formula & space group & case & functional & remark & result \\
\hline
monoclinic Y$_{2}$Co$_{4}$H$_{9}$F$_{9}$ & Cm & - & ML-r2SCAN+U and HSE06 & - & total (electronic + ionic) dielectric constant 8.6 \\
P-6m2 ZrTe(10-10) on Fm-3m ErAs(100) & - & - & ML-r2SCAN+rVV10 & this method failed a lab check & work of separation 0.45 J/m^2 \\
orthorhombic Sr$_{3}$IrIn & Pmmn & - & ML-r2SCAN & - & electron-phonon resistivity at 300 K 65 μΩ·cm \\
Si$_{0.66}$Sc$_{0.2}$Al$_{0.09}$La$_{0.05}$O$_{x}$ glass & - & - & ML-r2SCAN & a learned potential made the glass & formation energy per atom (ΔE$_{f}$) -3.11 eV/atom \\
Be2Al6O11 & P-1 & - & ML-r2SCAN, quasi-harmonic to first order & - & mean linear thermal expansion coefficient at 300 K from r2SCAN 5.7 ppm/°C \\
Al(111)/YAlO$_{3}$(010) (orthorhombic perovskite structure) stack & - & - & ML-r2SCAN+rVV10 with HSE06 band edges & - & electron injection barrier 3.21 eV \\
GaRu/amorphous SiO$_{2}$ & - & - & ML-r2SCAN & a learned potential made the glass & work per unit area to separate the interface without relaxation 0.17 J/m^2 \\
rhombohedral AgSnBr$_{3}$ & R3c & - & ML-r2SCAN & - & bulk modulus B 13.8 GPa \\
cubic Ta$_{2}$MoMn & Fm$\bar{3}$m & neutral missing Mn atom, under manganese-rich conditions & ML-r2SCAN & - & formation enthalpy 2.53 eV \\
Ta$_{5}$Si$_{3}$/O-terminated diamond(111) & - & - & ML-r2SCAN with HSE06 band edges & this method failed a lab check & electron injection barrier 3.29 eV \\
WN/Si(110), with W segregation & - & - & ML-r2SCAN with HSE06 band edges & this method failed a lab check & electron injection barrier 0.36 eV \\
silicon zirconium oxynitride glass (Si$_{0.8}$Zr$_{0.2}$O$_{1.172}$N$_{0.552}$) & - & - & ML-r2SCAN+rVV10 & a learned potential made the glass & modulus of elasticity 117 GPa \\
Fe$_{0.57}$P$_{0.31}$B$_{0.12}$ glass & - & - & ML-r2SCAN & a learned potential made the glass & volumetric mass density 6.30 g cm⁻³ \\
monoclinic Sr$_{3}$W$_{2}$O$_{9}$ & C2/c & Pr incorporated on the Sr sublattice, at the allowed chemical potentials that minimize its formation energy & ML-r2SCAN with HSE06 band edges & further charges may be stable & formation energy with the Fermi level at midgap -1.25 eV \\
Tb17YSc6O36 & P1 & - & ML-HSE06 & 4f levels left out & estimated E$_{gap}$ 5.91 eV \\
orthorhombic NaLi$_{2}$Ba$_{3}$Ni$_{2}$As$_{2}$Te$_{6}$ & Cmm2 & - & ML-r2SCAN+rVV10 & - & bulk modulus B 39.1 GPa \\
Y7As2N2O18 & P1 & - & ML-HSE06 & - & optical permittivity ε$_{opt}$ 3.55 \\
orthorhombic Sr$_{2}$ZnAsP & Pca2$_{1}$ & antisite P on the As sublattice & ML-r2SCAN+rVV10 with HSE06 band edges & further charges may be stable & donor level (+1/0) above E$_{v}$ 0.01 eV \\
rhombohedral ordered Hf$_{0.75}$Zr$_{0.25}$S$_{2}$ & R$\bar{3}$m & Ta incorporated on the Zr sublattice & ML-r2SCAN+rVV10 with HSE06 band edges & further charges may be stable & donor level (+1/0) above E$_{v}$ 1.37 eV \\
(0 2 1)-oriented monoclinic Ba$_{2}$Pd$_{6}$AlSn surface & C2/m & - & ML-r2SCAN & - & adsorption energy of CH$_{3}$ calculated with the r²SCAN functional 0.46 eV \\
ScAlO$_{3}$(001) on top of tetragonal ZrO$_{2}$(001), coincidence cell 2 & - & - & ML-r2SCAN+rVV10 with HSE06 band edges & - & valence-band offset (film minus the substrate) 0.37 eV \\
Sr8MgGe4Au7 & I-43m & (310) surface & ML-r2SCAN & - & electron work function 2.85 eV \\
amorphous As44Ga9Si6Te41 & - & - & ML-HSE06 & a learned potential made the glass & estimated bandgap energy with band tails omitted 1.49 eV \\
As(0001)/ML WS$_{2}$ contact & - & - & ML-r2SCAN+rVV10 & - & energy per unit area to separate the interface into unrelaxed slabs 0.27 J/m^2 \\
K in Ag at 650 K & - & - & ML-r2SCAN & - & intergranular segregation free energy -0.81 eV \\
Sc5TiY4 & P4/mmm & - & ML-r2SCAN & - & modulus of rigidity (G) 29.1 GPa \\
cubic Ir & Fm$\bar{3}$m & single silver impurity atom & ML-r2SCAN & - & enthalpy of dissolution of the solute from its elemental form 1.61 eV \\
solid solution of indium in ruthenium at a temperature of 750 K & - & - & ML-r2SCAN & - & intergranular segregation free energy -0.73 eV \\
Rb$_{2}$Te(111) on a rhombohedral Al$_{2}$O$_{3}$(01$\bar{1}$2) substrate & - & - & ML-r2SCAN+rVV10 & this method failed a lab check & work of separation 0.42 J/m^2 \\
rhombohedral Ti$_{6}$PNSe$_{13}$ & R3 & - & ML-HSE06+D3 & - & estimated E$_{gap}$ 0.78 eV \\
orthorhombic CoAs$_{2}$O$_{6}$ & Pbcn & neutral missing As atom, under arsenic-rich conditions & ML-r2SCAN & - & formation enthalpy 7.61 eV \\
PdTe$_{2}$/ML WSi$_{2}$N$_{4}$ contact & - & - & ML-r2SCAN+rVV10 & - & energy per unit area to separate the interface into unrelaxed slabs 0.27 J/m^2 \\